Properties predicted by machine learning.

[ML-r²SCAN] Fe6YbLaO12 (space group P-1, #2), temperature: 300: mean lattice thermal conductivity with one isotope of each element at 300 K by the Boltzmann equation in r2SCAN = 4.1 W/(m K)
[ML-r²SCAN] La2ZnO4 (space group Pnma), at 300 K: isotopically pure lattice thermal conductivity = 3.6 W/(m K)
[ML-r²SCAN] BeAs2 (space group P43212, #96), temperature: 300: mean lattice thermal conductivity with one isotope of each element at 300 K by the Boltzmann equation in r2SCAN = 32.2 W/(m K)
[ML-r2SCAN+U] Y2MgSiO6 (space group Cmc21), at 300 K: isotopically pure lattice thermal conductivity = 4.6 W/(m K)
[ML-r2SCAN+U] BiBeO5As (space group P-1, #2), 300 K: isotopically pure lattice thermal conductivity = 4.9 W/(m K)
[ML-r²SCAN] SnHf15O32 (space group Im-3m, #229), temperature: 300: mean lattice thermal conductivity with one isotope of each element at 300 K by the Boltzmann equation in r2SCAN = 5.1 W/(m K)
[ML-r2SCAN+rVV10] CuLaCaTe3 (space group P-1, #2): mean lattice thermal conductivity with one isotope of each element at 300 K by the Boltzmann equation in r2SCAN = 1.41 W/(m K)
[ML-r²SCAN] ErN3O9 (space group P42/mmc, #131), 300 K: isotopically pure lattice thermal conductivity = 1.21 W/(m K)
[ML-r²SCAN] Na3Be6Ge3SbO16 (space group P-43m), at 300 K: isotopically pure lattice thermal conductivity = 7.3 W/(m K)
[ML-r²SCAN] CaMg7O8 (space group Fm-3m): mean lattice thermal conductivity with one isotope of each element at 300 K by the Boltzmann equation in r2SCAN = 15.7 W/(m K)
[ML-r²SCAN] ZnZr2BaRbN7 (space group Imm2, #44), 300 K: isotopically pure lattice thermal conductivity = 2.63 W/(m K)
[ML-r²SCAN] TaInSiO6 (space group P312, #149), temperature: 300: mean lattice thermal conductivity with one isotope of each element at 300 K by the Boltzmann equation in r2SCAN = 11.6 W/(m K)
[ML-r2SCAN+rVV10] CaB2S4 (space group R-3, #148): mean lattice thermal conductivity with one isotope of each element at 300 K by the Boltzmann equation in r2SCAN = 1.64 W/(m K)
[ML-r2SCAN+rVV10] SrGeSe3 (space group Cmce, #64), 300 K: isotopically pure lattice thermal conductivity = 0.72 W/(m K)
[ML-r2SCAN+U] WFe2O6 (space group P42/mnm, #136), 300 K: isotopically pure lattice thermal conductivity = 6.9 W/(m K)
[ML-r2SCAN+U] FeGeOSe (space group Pca21, #29), 300 K: isotopically pure lattice thermal conductivity = 1.64 W/(m K)
[ML-r²SCAN] HfRhNaO4 (space group Imma, #74): mean lattice thermal conductivity with one isotope of each element at 300 K by the Boltzmann equation in r2SCAN = 12.2 W/(m K)
[ML-r²SCAN] InLa3O6 (space group Pc, #7), temperature: 300: mean lattice thermal conductivity with one isotope of each element at 300 K by the Boltzmann equation in r2SCAN = 2.31 W/(m K)
[ML-r²SCAN] CuGdO2 (space group P63/mmc), at 300 K: isotopically pure lattice thermal conductivity = 17.2 W/(m K)
[ML-r2SCAN+rVV10] PtC2S6 (space group I4/m, #87), 300 K: isotopically pure lattice thermal conductivity = 7.4 W/(m K)
[ML-r²SCAN] Ca2SrSi3O9 (space group P21, #4): mean lattice thermal conductivity with one isotope of each element at 300 K by the Boltzmann equation in r2SCAN = 1.76 W/(m K)
[ML-r2SCAN+rVV10] InBe2CuS4 (space group I-42m, #121): mean lattice thermal conductivity with one isotope of each element at 300 K by the Boltzmann equation in r2SCAN = 13.8 W/(m K)
[ML-r2SCAN+rVV10] RbYCdTe3 (space group Cmcm): mean lattice thermal conductivity with one isotope of each element at 300 K by the Boltzmann equation in r2SCAN = 1.03 W/(m K)
[ML-r2SCAN+rVV10] Sn5P12S5 (space group P21), temperature: 300: mean lattice thermal conductivity with one isotope of each element at 300 K by the Boltzmann equation in r2SCAN = 1.26 W/(m K)